Estimated by a model fitted to DFT

the Y (0001)/B-type pentoxide-type Ta2O5 (110) interface was studied in estimated r²SCAN+rVV10 (remark: this method failed a lab check: a work of adhesion's change between two substrates), where its separation work equals 2.6 J m⁻².